Task: estimate the ML-r2SCAN meta-GGA result for AgAlP2O6 [No. 43].
Answer: DOS effective mass md* of the conduction band 0.60 m0

Task: estimate the ML-r2SCAN meta-GGA result for Nb2O5 [I4/m].
Answer: DOS effective mass md* of the conduction band 1.94 m0